At the ML-r²SCAN level, Si₃Pt in Fm3̄m shows a ratio of bulk modulus to shear modulus of 3.98.

At the ML-r²SCAN level, Lu2AgAuIn4 in P31m shows a ratio of bulk modulus to shear modulus of 2.16.